Rough figures, taken from calculations and perturbed at random

silicon, complex of N occupying one Si site and an interstitial Ni atom at nearest-neighbour separation by approximate HSE06 (remark: the host may rearrange around N_Si–Ni_i(0)) => binding energy (positive if they attract) (between neutral defects) 0.56 eV